ML-HSE06 gives amorphous Sb58La30Y12 oxide (remark: a learned potential made the glass) an estimated gap with tail states of 4.14 eV.
ML-r²SCAN gives Au8InSb4 (P-1) a bulk modulus of 78 GPa.
ML-r2SCAN with HSE06 band edges gives TaGe2 on Ga2AsP(001) (remark: this method failed a lab check) an electron barrier of 1.08 eV.
an ML model of the study of a defect (r2SCAN, against HSE06's band edges) gives the point defect F(i) in Li2Ta3In2BiO14 (P212121) (remark: further charges may be stable) a defect's formation energy in mid-gap, under the growth that favours it of 2.38 eV.
ML-r²SCAN gives amorphous SiO2/HfO2 with a mixed-oxide dipole layer (75% Lu, 25% Pm) (remark: a learned potential made the glass; this method failed a lab check; the HfO2 is largely crystalline) a threshold shift of -0.315 V.
ML-r2SCAN+rVV10 gives SiGeH4Br4 (Cmc21) a formation energy of -0.40 eV per atom.
ML-r2SCAN, quasi-harmonic to first order gives Zn2HfO4 (R-3) a mean linear thermal expansion at 300 K by r2SCAN of 0.7 10⁻⁶/K.
ML-r2SCAN+rVV10 predicts that Sc3RuNi3Ge2 (P-62m) has a bulk modulus of 146 GPa.
ML-r²SCAN predicts that BaCa3YMg3In8 (I-4m2) has an estimated band gap of 0.00 eV.
ML-r²SCAN predicts that CaAuPdGe2 (I-4m2) has a formation energy of -0.60 eV per atom.
ML-r2SCAN+rVV10 gives Pm-3m LaPd3(110) on P6/mmm LaZn5(10-10) (remark: this method failed a lab check) a work of separation of 3.33 J/m².
ML-r2SCAN+rVV10 with HSE06 band edges predicts that h-BN monolayer on a Ga (010) electrode (remark: this method failed a lab check) has an electron barrier of 3.26 eV.
ML-r2SCAN+rVV10 predicts that glassy 76.8TeO2-8.1Ga2O3-15.1SiO2 (mol%) (remark: a learned potential made the glass) has a formation energy of -1.46 eV/atom.
ML-r²SCAN gives Mg2B11 (P1) a formation energy of -0.09 eV per atom.
ML-r²SCAN gives Sr(ClO3)2 (strontium chlorate) (Fdd2) an electronic permittivity of 2.53.
ML-r²SCAN predicts that ErSi on H-terminated diamond(001) has an interface energy of 1.54 J/m².
ML-r2SCAN with HSE06's shift gives glassy 65.8SiO2-24.2Li2O-10.1Al2O3 (mol%) (remark: a learned potential made the glass; this method failed a lab check) an estimated Tauc gap of 6.58 eV.
ML-r2SCAN with HSE06's shift gives glassy Ge18Se76Te6 (remark: a learned potential made the glass; this method failed a lab check) an estimated Tauc gap of 1.55 eV.
ML-r²SCAN gives the (100) facet of Nb4C5 (I4/m) a surface energy of 1.70 J/m².
ML-r²SCAN gives Na2Lu4Si8PN17 (P1) a mean electron effective mass of 1.07 electron masses.
ML-r²SCAN gives glassy Si50C50 (2.555 g/cm3) (remark: a learned potential made the glass) a static dielectric constant of 12.2.
ML-r2SCAN with hybrid band edges predicts that a-Mg0.7Zr0.3O1.3/MoS2 monolayer (remark: a learned potential made the glass; this method failed a lab check) has an electron barrier of 3.05 eV.
ML-r²SCAN predicts that glassy 86.4SiO2-9.1Ta2O5-4.5Al2O3 (mol%) (remark: a learned potential made the glass) has a formation energy of -2.93 eV/atom.
ML-r²SCAN predicts that the AlGaSb2 (110)/Y2Au interface has an interface energy of -0.71 J/m².